Surrogate-model predictions

At the ML-predicted HSE06 level, N on C's site next to Se on Si's site in 4H-SiC (P63mc) (remark: shallow levels aren't counted) shows a (0/1-) CTL above the VBM of 2.95 eV.
According to ML-predicted HSE06, a Mo-on-Zr substitution complexed with a Ti-on-Zr substitution in monoclinic zirconia (#14) (remark: shallow levels aren't counted) has a (2+/1+) CTL above the VBM of 2.81 eV.
At the surrogate HSE06 level, a Lu-on-Si substitution complexed with a Na-on-Si substitution in alpha-quartz silica (remark: shallow levels aren't counted) shows a (2-/3-) CTL above the VBM of 4.74 eV.
According to surrogate HSE06, Nb on Ga's site next to W on Ga's site in wurtzite GaN (P63mc) (remark: shallow levels aren't counted) has a (4+/3+) CTL above the VBM of 0.89 eV.
According to ML-HSE06, a W-on-Hf substitution complexed with interstitial O in ferroelectric orthorhombic hafnium oxide (remark: shallow levels aren't counted) has a (0/1-) CTL above the VBM of 3.44 eV.
At the ML-predicted HSE06 level, a Cl-on-O substitution complexed with a Ge-on-Al substitution in alpha-alumina (#167) (remark: shallow levels aren't counted) shows a (2+/0) CTL above the VBM of 4.91 eV.
At the ML-HSE06 level, a substitutional P impurity complexed with a Li interstitial defect in Si (silicon) (remark: shallow levels aren't counted) shows a (2+/0) CTL above the VBM of 0.87 eV.
According to ML-predicted HSE06, an As-on-N substitution complexed with a Mg-on-Al substitution in AlN (aluminum nitride) (remark: shallow levels aren't counted) has a (1+/0) CTL above the VBM of 1.38 eV.